Estimates for ideal, clean interfaces

formula; method; work of separation (WoS) [J/m²]
hexagonal Li3P(10-10)/zinc-blende ZnTe(111)A junction; surrogate r2SCAN+rVV10; 0.97